## ZnCdS (31.25% Zn)/InAlP (12.5% In) heterojunction on a (001) GaAs substrate
ML-HSE06 with spin–orbit coupling results
remark: this method failed a lab check
hole barrier from the first layer into the second: -0.7 eV

## indium arsenide/Hg0.4375Cd0.5625S0.625Se0.375 heterojunction on a (001) InP substrate
ML-HSE06 with spin–orbit coupling results
remark: this method failed a lab check
hole barrier from the first layer into the second: 0.8 eV

## germanium/SiGe (43.75% Ge) heterojunction on a (001) Si substrate
ML-HSE06 with spin–orbit coupling results
remark: this method failed a lab check
hole barrier from the first layer into the second: 0.6 eV

## CdSeTe (62.5% Te)/indium arsenide heterojunction on a (001) GaSb substrate
ML-HSE06 with spin–orbit coupling results
remark: this method failed a lab check
hole barrier from the first layer into the second: -0.1 eV

## Hg0.25Cd0.6875Mg0.0625Te/Zn0.4375Cd0.5625Te on InSb(001)
ML-HSE06 with spin–orbit coupling results
remark: this method failed a lab check
hole barrier from the first layer into the second: 0.0 eV

## InAlAs (56.25% In)/In0.5625Ga0.4375As0.875Sb0.125 heterojunction on a (001) In0.9125Al0.0875As substrate
ML-HSE06 with spin–orbit coupling results
remark: this method failed a lab check
hole barrier from the first layer into the second: -0.3 eV

## SiGe (34.375% Ge)/Al0.25Ga0.75As0.625Sb0.375 heterojunction on a (110) Ge substrate
ML-HSE06 with spin–orbit coupling results
remark: this method failed a lab check
hole barrier from the first layer into the second: -0.3 eV

## ZnSe/Zn0.4375Mg0.5625Te on Zn0.8125Mg0.1875Se(001)
ML-HSE06 with spin–orbit coupling results
remark: this method failed a lab check
hole barrier from the first layer into the second: -0.9 eV

## In0.1875Ga0.8125As0.0625Sb0.9375/Zn0.3125Mg0.6875Te on InAs(001)
ML-HSE06 with spin–orbit coupling results
remark: this method failed a lab check
hole barrier from the first layer into the second: 1.2 eV

## InPSb (37.5% Sb)/InPSb (31.25% Sb) heterojunction on a (001) GaSb substrate
ML-HSE06 with spin–orbit coupling results
remark: this method failed a lab check
hole barrier from the first layer into the second: 0.1 eV

## Ge/Zn0.8125Mg0.1875S0.125Se0.875 on Ge(110)
ML-HSE06 with spin–orbit coupling results
remark: this method failed a lab check
hole barrier from the first layer into the second: 1.8 eV

## indium phosphide/Al0.8125Ga0.1875As0.8125P0.1875 heterojunction on a (110) InP substrate
ML-HSE06 with spin–orbit coupling results
remark: this method failed a lab check
hole barrier from the first layer into the second: -0.1 eV

## In0.75Al0.25As0.875Sb0.125/AlSb on In0.3125Ga0.6875Sb(001)
ML-HSE06 with spin–orbit coupling results
remark: this method failed a lab check
hole barrier from the first layer into the second: 0.0 eV

## SiGe (15.625% Ge)/SiGe (21.875% Ge) heterojunction on a (001) Si0.5Ge0.5 substrate
ML-HSE06 with spin–orbit coupling results
remark: this method failed a lab check
hole barrier from the first layer into the second: 0.0 eV

## ZnTe/In0.125Ga0.875As0.4375Sb0.5625 on In0.75Al0.25As(001)
ML-HSE06 with spin–orbit coupling results
remark: this method failed a lab check
hole barrier from the first layer into the second: -0.5 eV

## germanium/GaAsSb (62.5% Sb) heterojunction on a (001) InP substrate
ML-HSE06 with spin–orbit coupling results
remark: this method failed a lab check
hole barrier from the first layer into the second: 0.2 eV

## ZnS0.25Se0.4375Te0.3125/Al0.625Ga0.375As0.5Sb0.5 heterojunction on a (001) GaAs substrate
ML-HSE06 with spin–orbit coupling results
remark: this method failed a lab check
hole barrier from the first layer into the second: -0.9 eV

## indium phosphide/aluminum arsenide heterojunction on a (001) InAs0.0625P0.9375 substrate
ML-HSE06 with spin–orbit coupling results
remark: this method failed a lab check
hole barrier from the first layer into the second: -0.1 eV

## InGaAs (87.5% In)/In0.4375Al0.3125Ga0.25As heterojunction on a (001) InP substrate
ML-HSE06 with spin–orbit coupling results
remark: this method failed a lab check
hole barrier from the first layer into the second: 0.3 eV

## InAsP (37.5% P)/InAsP (68.75% P) heterojunction on a (001) In0.5625Ga0.4375As substrate
ML-HSE06 with spin–orbit coupling results
remark: this method failed a lab check
hole barrier from the first layer into the second: 0.2 eV

## InGaAs (93.75% In)/HgMgSe (37.5% Hg) heterojunction on a (001) Zn0.625Cd0.375Se substrate
ML-HSE06 with spin–orbit coupling results
remark: this method failed a lab check
hole barrier from the first layer into the second: 1.0 eV

## gallium arsenide/InGaAs (75% In) heterojunction on a (110) CdSe substrate
ML-HSE06 with spin–orbit coupling results
remark: this method failed a lab check
hole barrier from the first layer into the second: 0.2 eV

## InAsP (68.75% P)/zinc telluride heterojunction on a (001) ZnTe substrate
ML-HSE06 with spin–orbit coupling results
remark: this method failed a lab check
hole barrier from the first layer into the second: -0.1 eV

## indium arsenide/InAlP (68.75% In) heterojunction on a (001) GaSb substrate
ML-HSE06 with spin–orbit coupling results
remark: this method failed a lab check
hole barrier from the first layer into the second: 0.3 eV

## In0.25Ga0.75N/ZnO on ZnO(0001)
ML-HSE06 with spin–orbit coupling results
remark: this method failed a lab check
hole barrier from the first layer into the second: 0.2 eV

## zinc selenide/Zn0.4375Mg0.5625S0.1875Se0.8125 heterojunction on a (001) CdTe substrate
ML-HSE06 with spin–orbit coupling results
remark: this method failed a lab check
hole barrier from the first layer into the second: 0.6 eV

## Al0.0625Ga0.9375As0.4375P0.5625/InGaP (12.5% In) heterojunction on a (001) GaSb substrate
ML-HSE06 with spin–orbit coupling results
remark: this method failed a lab check
hole barrier from the first layer into the second: 0.1 eV

## AlP0.8125Sb0.1875/In0.4375Al0.5625As0.25Sb0.75 on InAs0.625Sb0.375(001)
ML-HSE06 with spin–orbit coupling results
remark: this method failed a lab check
hole barrier from the first layer into the second: -0.2 eV

## gallium phosphide/In0.1875Al0.125Ga0.6875P heterojunction on a (001) AlP substrate
ML-HSE06 with spin–orbit coupling results
remark: this method failed a lab check
hole barrier from the first layer into the second: 0.0 eV

## AlGaAs (56.25% Al)/InGaP (37.5% In) heterojunction on a (001) GaAs substrate
ML-HSE06 with spin–orbit coupling results
remark: this method failed a lab check
hole barrier from the first layer into the second: 0.1 eV

## CdSTe (6.25% Te)/In0.5Al0.5As0.375P0.625 heterojunction on a (110) GaAs0.625Sb0.375 substrate
ML-HSE06 with spin–orbit coupling results
remark: this method failed a lab check
hole barrier from the first layer into the second: -0.6 eV

## In0.4375Al0.375Ga0.1875As/aluminum arsenide heterojunction on a (001) GaP substrate
ML-HSE06 with spin–orbit coupling results
remark: this method failed a lab check
hole barrier from the first layer into the second: 0.5 eV